# A fitted model's guesses for known or invented materials (not first-principles results)

When LiB6C (Immm) is calculated with ML-r2SCAN shifted to the HSE06 gap, the refractive index along the c axis at 589 nm is 2.73.

We ran ML-r2SCAN+rVV10 shifted to the HSE06 gap on TlBaPSe4 (P21/m) and found that its refractive index at 589 nm is 2.76.

We ran ML-r2SCAN on tetragonal Rh$_{2}$Co$_{4}$SiAs (P4/mmm, No. 123) and found that its energy by which FM order is favored over the best competing order is 27 meV per magnetic atom.

We ran ML-r2SCAN on monoclinic Re$_{2}$PtRh (P2/m, No. 10) and found that its reflectance at 550 nm is 65.0 %.